These calculated values have been blurred a little, so none is exact

Crystal, Symmetry, Case, Method, Remark, Result
beta-Ga2O3, C2/m, Al on Ga's site next to Zn on Ga's site, approximate HSE06 hybrid DFT, -, "E_bind (Fermi level at the host's own trapped hole's level, positive = bound) 0.43 eV"
lanthanum sesquioxide (La2O3), P-3m1, "hafnium diffusing interstitially, hexagonal, +2 charge state, unpaired electrons: 2", approximate r2SCAN meta-GGA, "The lowest form's or the saddle's largest moves, in the smaller cell and then in HSE06, add up to over 0.8 Å, so HSE06's value is less sure", energy barrier for migration within the (0 0 1) plane 1.86 eV
monoclinic HfO2, P21/c, C on O's site next to C on O's site, approximate HSE06 hybrid DFT, a level of C_O–C_O may be missing, "E_bind (neutral defects, positive = bound) 5.21 eV"
wurtzite AlN, P63mc, O on N's site next to a vacancy of N, approximate HSE06 hybrid DFT, -, "E_bind (neutral defects, positive = bound) 1.32 eV"
ordered Hf0.5Zr0.5O2, Pc, "lanthanum–tungsten complex (La_Zr–W_Hf), an ordered alloy", approximate HSE06 hybrid DFT, some electrons of La_Zr–W_Hf(-5) may be the host's own; La_Zr–W_Hf(-5) may not be converged; La_Zr–W_Hf(-7) may not be converged; some electrons of La_Zr–W_Hf(-7) may be the host's own; the host may rearrange around La_Zr–W_Hf(-7), charge-state transition level (5-/7-) under the CBM -0.27 eV
alpha-aluminum(III) oxide, R-3c, calcium–vacancy complex (Ca_Al–V_Al), approximate HSE06 hybrid DFT, Ca_Al–v_Al can rearrange into a lower defect; v_Al can rearrange into a lower defect, "E_bind (Ca_Al⁻ + V_Al⁻ → (Ca_Al–V_Al)²⁻, positive = bound) 0.58 eV"
zincblende aluminium arsenide, F-43m, oxygen–tellurium complex (O_As–Te_As), approximate HSE06 hybrid DFT, the host may rearrange around O_As–Te_As(0), "E_bind (O_As⁻ + Te_As⁺ → (O_As–Te_As)⁰, positive = bound) 1.04 eV"
monoclinic zirconium(IV) oxide, P21/c, niobium–oxygen complex (Nb_Zr–O_i), approximate HSE06 hybrid DFT, Nb_Zr–O_i(+1) is lower with its parts further apart, charge-state transition level (2+/+) referenced to the VBM 1.2 eV
c-boron monoarsenide, -, silicon–hydrogen complex (Si_B–H_i), approximate HSE06 hybrid DFT, -, "E_bind (Si_B⁺ + H_i⁻ → (Si_B–H_i)⁰, positive = bound) 1.34 eV"
tantalum(IV) carbide (TaC), Fm-3m, "V_C-mediated B_C diffusion, rock-salt", approximate r2SCAN meta-GGA, -, E_m (3D) 4.28 eV
low quartz (silicon(IV) oxide), -, phosphorus–oxygen complex (P_Si–O_i), approximate HSE06 hybrid DFT, the host may rearrange around P_Si–O_i(-3); P_Si–O_i(-3) may not be converged; at or just beyond a band edge in HSE06, charge-state transition level (-/3-) under the CBM -0.07 eV
zinc monoxide (ZnO), P63mc, "V_Zn-mediated Sn_Zn diffusion, wurtzite, neutral", approximate r2SCAN meta-GGA, -, energy barrier for migration within the (0 0 1) plane 0.96 eV
cubic gallium monoarsenide, -, arsenic–magnesium complex (As_Ga–Mg_Ga), approximate HSE06 hybrid DFT, -, charge-state transition level (+/0) referenced to the VBM 0.94 eV
yttrium sesquioxide (Y2O3), Ia-3, "zinc diffusing interstitially, bixbyite, neutral", approximate HSE06 hybrid DFT, "In r2SCAN a form with the displaced host atom further from the guest, or the host further rearranged, lies up to 0.4 eV below the lowest compact form", E_m (3D) 0 eV
hexagonal boron nitride, -, magnesium–vacancy complex (Mg_B–V_B), approximate HSE06 hybrid DFT, Mg_B–v_B(+1) can rearrange into a lower defect; Mg_B–v_B can rearrange into a lower defect; v_B can rearrange into a lower defect, "E_bind (Mg_B⁺ + V_B⁰ → (Mg_B–V_B)⁺, positive = bound) 3.41 eV"
indium gallium zinc oxide (InGaZnO4), P2/m, "vacancy–vacancy complex (V_In–V_O), an ordered alloy", approximate HSE06 hybrid DFT, -, "E_bind (V_In²⁻ + V_O²⁺ → (V_In–V_O)⁰, positive = bound) 2.71 eV"